Estimated by a model fitted to DFT

With ML-predicted r2SCAN+rVV10, we obtain for Cmce LaOS(110) on P-3m1 Pr2O2Se(0001) a work of separation of 0.86 J m⁻².
With ML-predicted r2SCAN+rVV10, we obtain for Fm-3m RbBr(100) on P63/mmc InSe(0001) a work of separation of 0.19 J m⁻².
Calculations on P21/m TaSe3(001) on P63/mmc InSe(0001) with ML-predicted r2SCAN+rVV10 (remark: this method failed a lab check: work of separation) yield a work of separation of 0.25 J m⁻².
Calculations on I-42d CuBS2(103) on I4/mmm Ba4As2O(101) with ML-predicted r2SCAN+rVV10 yield a work of separation of 1.19 J m⁻².
Calculations on P-6m2 WN(10-12) on Cmc21 K2Se3(110) with ML-predicted r2SCAN+rVV10 (remark: this method failed a lab check: work of separation) yield a work of separation of 1.74 J m⁻².
With ML-predicted r2SCAN+rVV10, we obtain for I4/mmm Pa(101) on P4/mbm Nb3Si2(100) a work of separation of 4 J m⁻².
Calculations on P6/mmm MgB2(10-11) on Pm-3m Sr3BiN(110) with ML-predicted r2SCAN+rVV10 (remark: this method failed a lab check: work of separation) yield a work of separation of 0.89 J m⁻².
Calculations on Pm-3m YB6(110) on Pm-3m ScPt(110) with ML-predicted r2SCAN+rVV10 yield a work of separation of 3.17 J m⁻².
With ML-predicted r2SCAN+rVV10, we obtain for Fm-3m Pd(100) on R-3 Pd20Te7(01-12) a work of separation of 2.84 J m⁻².
Calculations on P-31m CaSb2O6(10-11) on P63/mmc InSe(0001) with ML-predicted r2SCAN+rVV10 yield a work of separation of 0.3 J m⁻².
With ML-predicted r2SCAN+rVV10, we obtain for P21/m HfS3(001) on F-43m ZnTe(110) a work of separation of 0.21 J m⁻².
Calculations on P4/mmm TiAlN2(001) [rock salt (100)] on Cmcm ZrSi2(010) with ML-predicted r2SCAN+rVV10 yield a work of separation of 2.72 J m⁻².